Formula	Symmetry	Method	DOS at EF with SOC [per eV per atom]
La5Pb3As	P63/mcm, no. 193	ML-r2SCAN	0.151
HfCrIn11	I4/mmm, no. 139	ML-r2SCAN	0.451
Zr3Co8Al	C2/m, no. 12	ML-r2SCAN	0.86
ordered Ti0.75Zr0.25Co	Pmma, no. 51	ML-r2SCAN	0.608
Sb3S4	C2/m	ML-r2SCAN+rVV10	0.181
CaAuSb	P63/mmc, no. 194	ML-r2SCAN+rVV10	0.0392
Co2Cu3AgPt6	R-3m, no. 166	ML-r2SCAN	0.619
Ti4MnBi	Pnma, no. 62	ML-r2SCAN	0.558
ZrIr4Pb6	I-42m, no. 121	ML-r2SCAN	0.506
CuZr2Ni2Pd2P4	Pm, no. 6	ML-r2SCAN	0.400
Ba4AlAs4	P42/nmc, no. 137	ML-r2SCAN+rVV10	0.69
Y4Cu3Au	Pmm2, no. 25	ML-r2SCAN	0.73
Ag3Sn6As	P3, no. 143	ML-r2SCAN	0.353
La5Ag4Al	P4/mmm, no. 123	ML-r2SCAN	0.77
Mn5Pt2Au	Pbam	ML-r2SCAN	0.281
Fe2AgGa	I-4m2	ML-r2SCAN	0.432
MgPdRu2Pt	P2/m, no. 10	ML-r2SCAN	0.73
Pd3Pt3Se16	P4/n	ML-r2SCAN+rVV10	0.302
Ta6Ti3Al3ZnAg4	P4mm	ML-r2SCAN	0.538
ordered Zr0.5Ti0.5C	P4/mmm, no. 123	ML-r2SCAN	0.132
CrMnRh4V2	P4/mmm, no. 123	ML-r2SCAN	0.76
ErPdPb	P-62m, no. 189	ML-r2SCAN	0.319
ZnInSb8Ir6Rh6	I-4m2, no. 119	ML-r2SCAN	0.355
TiPtAu	Pnma, no. 62	ML-r2SCAN	0.444